Formula; Space group; Case; Method; Remark; Result
ZnO/Mg0.3125Cd0.25Zn0.4375O heterojunction (substrate: In0.25Ga0.75N(0001)); -; -; ML-HSE06 + SOC; this method failed a lab check; CBO (Mg0.3125Cd0.25Zn0.4375O relative to ZnO) -0.1 eV
Hf5Sn3 on GaAs(110); -; -; ML-r2SCAN with HSE06 band edges; this method failed a lab check; Schottky barrier to the conduction band 0.5 eV
amorphous Ge0.64Sn0.28Nb0.08O2.04; -; -; ML-DFT-r2SCAN; a learned potential made the glass; static dielectric constant 9
Cs4In2S5; P-1; (011) surface; ML-r2SCAN+rVV10; -; VBM depth below vacuum 4.0 eV
Ge/Al0.5625Ga0.4375As0.6875Sb0.3125 heterojunction (substrate: GaAs0.25P0.75(001)); -; -; ML-HSE06 + SOC; this method failed a lab check; CBO (Al0.5625Ga0.4375As0.6875Sb0.3125 relative to Ge) -0.2 eV
amorphous Ta76Ge24 oxide; -; -; ML-r2SCAN+rVV10; a learned potential made the glass; energy of formation -2.7 eV/atom
Y(NH3)5(BH4)3; P63; -; ML-r2SCAN+rVV10; -; bulk modulus B 17 GPa
crystalline W3VC4 in contact with a-Al2O3; -; -; ML-DFT-r2SCAN; a learned potential made the glass; rigid work of separation 1.0 J/m2
KCeBiSe4; P21; -; ML-r2SCAN+rVV10; -; CBM effective mass 39 m₀
K2LaHf5O11N; P21/m; -; ML-DFT-HSE06; -; ΔEf -3.2 eV/atom
amorphous silicon zirconium boron oxynitride (Si0.63Zr0.23B0.14O0.577N0.902); -; -; ML-r2SCAN with HSE06's shift; "a learned potential made the glass; this method failed a lab check"; estimated Tauc band gap 3.6 eV
MgScReN4; R3; -; ML-DFT-r2SCAN; -; bulk modulus B 101 GPa
Ni2Ga3 on GaP(001); -; -; ML-DFT-r2SCAN; -; interfacial energy 1.2 J/m2
CdZnTe2(110) covered by MoN; -; -; ML-DFT-r2SCAN; -; interfacial energy -2.0 J/m2
Mo2Ni5Ir2; P-1; -; ML-DFT-r2SCAN; -; bulk modulus B 272 GPa
YCu3S3; P-31m; -; ML-DFT-r2SCAN; -; hole effective mass mh* 0.7 m₀